Estimated by a model fitted to DFT

* β-Si3N4 [P63/m], Sn on Si's site next to a vacancy of N: ML-DFT-HSE06 pairing energy (energy cost of separating the pair) for EF at the VBM 0.86 eV
* monoclinic ZrO2 [P21/c], Na on Zr's site next to Sc on Zr's site: surrogate DFT-HSE06 (remark: shallow levels aren't counted) transition level (2-/4-) above Ev 1.97 eV
* β-Ga2O3 [C2/m], Ti on Ga's site next to interstitial Li: estimated DFT-HSE06 pairing energy (energy cost of separating the pair) for neutral pair from neutral constituents 0.03 eV
* cubic Y2O3 [Ia-3], Fe atom occupying an Y lattice site next to a Ta atom occupying an Y lattice site (FeY–TaY): ML-estimated DFT-HSE06 pairing energy (energy cost of separating the pair) for EF at midgap 0.6 eV
* GeO2 [P42/mnm], C migration by the interstitial mechanism, rutile, charge +4: ML-estimated DFT-r2SCAN migration barrier 1.32 eV
* hexagonal BN, Sb atom occupying a B lattice site next to an interstitial Ni atom (Sb_B–Ni_i): ML-estimated DFT-HSE06 pairing energy (energy cost of separating the pair) for (Sb_B-Ni_i)^3+ from Sb_B^2+ + Ni_i^+ -1.19 eV
* ZnTe, migration of the Be_Zn–V_Zn pair, charge state -2: surrogate DFT-r2SCAN migration barrier 1.43 eV
* monoclinic HfO2 [P21/c], Ag atom occupying a Hf lattice site next to a Te atom occupying an O lattice site (AgHf–TeO): ML-predicted DFT-HSE06 pairing energy (energy cost of separating the pair) for (Ag_Hf-Te_O)^- from Ag_Hf^3- + Te_O^2+ 3.1 eV
* AlN, B_i migration, charge state +1: ML-DFT-r2SCAN migration barrier 1.25 eV
* cuprite (Cu2O), Sb atom occupying a Cu lattice site next to an interstitial F atom (Sb_Cu–F_i): ML-estimated DFT-HSE06 (remark: shallow levels aren't counted) acceptor ionization energy (0/-) 1.73 eV
* corundum (Al2O3), Mg atom occupying an Al lattice site next to a P atom occupying an Al lattice site (MgAl–PAl): ML-DFT-HSE06 (remark: shallow levels aren't counted) transition level (3-/5-) above Ev 7.76 eV
* ceria (CeO2), Ca atom occupying a Ce lattice site next to a N atom occupying an O lattice site (CaCe–NO): surrogate DFT-HSE06 pairing energy (energy cost of separating the pair) for (Ca_Ce-N_O)^+ from Ca_Ce^2- + N_O^3+ 1.63 eV
* GaAs, Nb atom occupying a Ga lattice site next to a vacancy on the As sublattice (NbGa–VAs): ML-estimated DFT-HSE06 (remark: shallow levels aren't counted) double donor level (2+/+) below Ec 1.15 eV
* rhombohedral LaAlO3 [R-3c], Br_i migration, rhombohedral, charge state -1: surrogate DFT-HSE06 migration barrier 1.17 eV
* ZnO, Ga atom occupying an O lattice site next to a Hf atom occupying a Zn lattice site (GaO–HfZn): estimated DFT-HSE06 pairing energy (energy cost of separating the pair) for neutral pair from neutral constituents 2.97 eV
* 2H-MoS2 [P63/mmc], Mg on Mo's site next to Sb on Mo's site: estimated DFT-HSE06 pairing energy (energy cost of separating the pair) for (Mg_Mo-Sb_Mo)^4- from Mg_Mo^3- + Sb_Mo^- -1.02 eV
* diamond cubic Si [Fd-3m], interstitial C next to interstitial Na: ML-DFT-HSE06 pairing energy (energy cost of separating the pair) for (C_i-Na_i)^+ from C_i^0 + Na_i^+ 0.64 eV
* NiSi [Pnma], F migration by the vacancy mechanism, orthorhombic, on Si's site, paired with a vacancy of Si: surrogate DFT-r2SCAN migration barrier 1.38 eV
* MgO, Fe atom occupying a Mg lattice site next to a Ge atom occupying a Mg lattice site (FeMg–GeMg): ML-estimated DFT-HSE06 pairing energy (energy cost of separating the pair) for (Fe_Mg-Ge_Mg)^- from Fe_Mg^- + Ge_Mg^0 0.61 eV
* rutile SnO2 [P42/mnm], Li atom occupying a Sn lattice site next to a Ta atom occupying a Sn lattice site (LiSn–TaSn): estimated DFT-HSE06 pairing energy (energy cost of separating the pair) for (Li_Sn-Ta_Sn)^- from Li_Sn^2- + Ta_Sn^+ 1.6 eV
* anatase (TiO2), O-on-Ti antisite defect next to an interstitial F atom (O_Ti–F_i): surrogate DFT-HSE06 pairing energy (energy cost of separating the pair) for EF at midgap 0.9 eV
* wurtzite GaN [P63mc], O on N's site next to interstitial Li: estimated DFT-HSE06 pairing energy (energy cost of separating the pair) for (O_N-Li_i)^0 from O_N^+ + Li_i^+ + 2 e⁻ -0.33 eV
* CdTe, As atom occupying a Te lattice site next to a Ti atom occupying a Cd lattice site (AsTe–TiCd): estimated DFT-HSE06 (remark: shallow levels aren't counted) acceptor level (0/-) below Ec 0.32 eV
* wurtzite BeO [P63mc], Mg on Be's site next to Si on O's site: ML-estimated DFT-HSE06 (remark: shallow levels aren't counted) transition level (4+/2+) above Ev 2.01 eV
* quartz (SiO2) [P3221], Te atom occupying an O lattice site next to an interstitial K atom (Te_O–K_i): ML-predicted DFT-HSE06 pairing energy (energy cost of separating the pair) for neutral pair from neutral constituents 1.46 eV
* zircon-type ZrSiO4, Sr atom occupying a Zr lattice site next to a Zn atom occupying a Si lattice site (SrZr–ZnSi): ML-estimated DFT-HSE06 pairing energy (energy cost of separating the pair) for (Sr_Zr-Zn_Si)^- from Sr_Zr^- + Zn_Si^0 0.83 eV
* 4H-SiC [P63mc], Ag on Si's site next to O on C's site: surrogate DFT-HSE06 pairing energy (energy cost of separating the pair) for (Ag_Si-O_C)^+ from Ag_Si^- + O_C^2+ 2.68 eV
* InGaZnO4 [P2/m], N on O's site next to P on Zn's site, an ordered alloy: estimated DFT-HSE06 pairing energy (energy cost of separating the pair) for (N_O-P_Zn)^2+ from N_O^- + P_Zn^3+ 2.11 eV
* hafnon (HfSiO4), B atom occupying a Si lattice site next to a Nb atom occupying a Si lattice site (BSi–NbSi): surrogate DFT-HSE06 (remark: shallow levels aren't counted) double donor level (2+/+) above Ev 0.34 eV
* WSe2 [P63/mmc], F migration by the interstitial mechanism, bulk 2H, charge +1: ML-DFT-HSE06 migration barrier 1.74 eV
* orthorhombic Si2N2O [Cmc21], Be atom occupying a Si lattice site next to an interstitial H atom (Be_Si–H_i): estimated DFT-HSE06 (remark: shallow levels aren't counted) acceptor ionization energy (0/-) 0.78 eV